Estimated by a model fitted to DFT

* V₃B₂ (201) [P4/mbm] on top of LaInO₃ (100) [Pnma]: ML-predicted r2SCAN+rVV10 (remark: this method failed a lab check: work of separation) interfacial work of separation 3.18 J/m2
* Pm-3m PrB6(111) on Fd-3m YRh2(111): ML-predicted r2SCAN+rVV10 interfacial work of separation 2.78 J/m2
* interface between Ir (001) and TaSi₂ (112̄1) (C40 structure): ML-predicted r2SCAN+rVV10 (remark: this method has passed no lab check, and failed one on pairs that react) interfacial work of separation 5.32 J/m2
* V₃Si (110) [Pm3̄n] on top of MoSe₂ (0001) [P6₃/mmc]: ML-predicted r2SCAN+rVV10 (remark: this method failed a lab check: work of separation) interfacial work of separation 1.52 J/m2
* Ta₂N (0001) [P3̄1m] on top of MoTe₂ (0001) [P6₃/mmc]: ML-predicted r2SCAN+rVV10 (remark: this method failed a lab check: work of separation) interfacial work of separation 1.58 J/m2
* SrPd₅ (0001) [P6/mmm] on top of LaMg₂ (111) [Fd3̄m]: ML-predicted r2SCAN+rVV10 interfacial work of separation 3.96 J/m2
* interface between CoAl (110) and MgWO₄ (010) (wolframite structure): ML-predicted r2SCAN+rVV10 (remark: this method failed a lab check: a work of adhesion's change between two substrates) interfacial work of separation 0.83 J/m2
* InSe (0001) [R3m] on top of Tl₂PtCl₆ (111) [Fm3̄m]: ML-predicted r2SCAN+rVV10 interfacial work of separation 0.27 J/m2